ML-r²SCAN gives Sm2RuCu3Mg4 (P-4m2) an imaginary part of the interband dielectric function at 3 eV of 8.9.
ML-r²SCAN predicts that Mn₃TaHfSi (P6₃/mmc, no. 194) has an imaginary part of the interband dielectric function at 3 eV of 17.5.
ML-r²SCAN gives Cu₄Zr₃As₂ (P-62m, no. 189) an imaginary part of the interband dielectric function at 3 eV of 15.8.
ML-r²SCAN gives La₂Ge₂Bi (I4/mmm, no. 139) an imaginary part of the interband dielectric function at 3 eV of 14.9.
ML-r²SCAN gives Ag₃V₂ (P4/m, no. 83) an imaginary part of the interband dielectric function at 3 eV of 13.8.
ML-r²SCAN predicts that Ba9Li2In9Cu20Au3 (Cmmm) has an imaginary part of the interband dielectric function at 3 eV of 8.0.
ML-r²SCAN predicts that AlZnAg (P3m1, no. 156) has an imaginary part of the interband dielectric function at 3 eV of 9.5.
ML-r²SCAN gives Sn₄PtRh₃Sr₂ (P-3m1, no. 164) an imaginary part of the interband dielectric function at 3 eV of 6.34.
ML-r²SCAN gives Zn₄Mg₈Y (I4/mmm, no. 139) an imaginary part of the interband dielectric function at 3 eV of 9.7.
ML-r²SCAN gives Ga₅Ag₇ (C2/m, no. 12) an imaginary part of the interband dielectric function at 3 eV of 8.2.
ML-r²SCAN gives SnNbV₂ (P4/mmm, no. 123) an imaginary part of the interband dielectric function at 3 eV of 20.8.
ML-r²SCAN predicts that Sn₂In₂CrY₈Ge₂S₈ (I-4m2, no. 119) has an imaginary part of the interband dielectric function at 3 eV of 9.1.